ML-r²SCAN shifted to the HSE06 gap gives CaMgK2F6 (P2_1/c) an Abbe number (νd) of 112. ML-r2SCAN meta-GGA gives CuRhSm2 (P2_1/m) a DOS(EF) of 0.6 per eV per atom.